Machine-learning estimates, not calculations

[ML-predicted r2SCAN+rVV10] I4/mmm La2BiO2(101) on I4/m CsAgO(110) (remark: this method failed a lab check: work of separation): work of interfacial separation = 0.8 J/m^2
[ML-predicted r2SCAN+rVV10] tetragonal PrOI(001)/tetragonal ZnGeAs2(100): work of interfacial separation = 0.24 J/m^2
[ML-predicted r2SCAN+rVV10] Pm-3n Nb3Ge(111) on Im-3m Fe(111): work of interfacial separation = 4.98 J/m^2
[ML-predicted r2SCAN+rVV10] P-6m2 MoP(0001) on R-3m RbPrSe2(0001) (remark: this method failed a lab check: work of separation): work of interfacial separation = 0.66 J/m^2
[ML-predicted r2SCAN+rVV10] orthorhombic LaRh(001)/tetragonal LaCuOSe(102) (remark: this method failed a lab check: work of separation): work of interfacial separation = 1.53 J/m^2
[ML-predicted r2SCAN+rVV10] tetragonal CuGaSe2(110)/B1 NaI(110): work of interfacial separation = 0.25 J/m^2
[ML-predicted r2SCAN+rVV10] marcasite-type NiSb2(010)/CsCl-type TbMg(111): work of interfacial separation = 2.5 J/m^2
[ML-predicted r2SCAN+rVV10] orthorhombic WP2(010)/orthorhombic NiSi(011): work of interfacial separation = 2.92 J/m^2
[ML-predicted r2SCAN+rVV10] P63/mmc Ti2AlN(0001) on Pnnm CuSe2(001): work of interfacial separation = 4.24 J/m^2
[ML-predicted r2SCAN+rVV10] hexagonal Ho(10-10)/cubic Cu3Au(100): work of interfacial separation = 3.21 J/m^2
[ML-predicted r2SCAN+rVV10] tetragonal LaOCl(001)/tetragonal CdSnP2(100): work of interfacial separation = 0.42 J/m^2
[ML-predicted r2SCAN+rVV10] α-Ta(100)/cubic FeCo(110): work of interfacial separation = 4.25 J/m^2
[ML-predicted r2SCAN+rVV10] hexagonal AlB2(10-11)/cubic Mg2Ge(110) (remark: this method failed a lab check: work of separation): work of interfacial separation = 1.35 J/m^2
[ML-predicted r2SCAN+rVV10] R-3c LaCuO3(10-14) on P42/mnm RuO2(100): work of interfacial separation = 2.4 J/m^2
[ML-predicted r2SCAN+rVV10] cubic FeNi3(100)/orthorhombic TiSi(210): work of interfacial separation = 4.82 J/m^2
[ML-predicted r2SCAN+rVV10] V(110) coating on monazite-type LaPO4(001) (remark: this method failed a lab check: a work of adhesion's change between two substrates): work of separation (WoS) = 1.36 J/m^2
[ML-predicted r2SCAN+rVV10] Fm-3m Rh(111) on I-42d ZnSnAs2(110) (remark: this method failed a lab check: work of separation): work of interfacial separation = 2.86 J/m^2
[ML-predicted r2SCAN+rVV10] pyrite-type PdAs2(111)/rhombohedral Cs2O(0001) (remark: this method failed a lab check: work of separation): work of interfacial separation = 0.55 J/m^2
[ML-predicted r2SCAN+rVV10] hexagonal ScB2(10-11)/L12 Ni3Si(100): work of interfacial separation = 4.49 J/m^2
[ML-predicted r2SCAN+rVV10] anti-ThCr2Si2-type Gd2BiO2(101)/ε-Ni3N(11-21): work of interfacial separation = 1.68 J/m^2
[ML-predicted r2SCAN+rVV10] Fm-3m Ag(110) on I4/mmm TiAl3(112): work of interfacial separation = 2.1 J/m^2
[ML-predicted r2SCAN+rVV10] tetragonal SrGa4(101)/tetragonal Bi2O2Se(112) (remark: this method failed a lab check: work of separation): work of interfacial separation = 1.39 J/m^2
[ML-predicted r2SCAN+rVV10] orthorhombic HfSi(001)/orthorhombic Pt2Ge3(100): work of interfacial separation = 2.89 J/m^2
[ML-predicted r2SCAN+rVV10] cubic HfB12(110)/Chevrel-phase Mo3Te4(10-11): work of interfacial separation = 1.48 J/m^2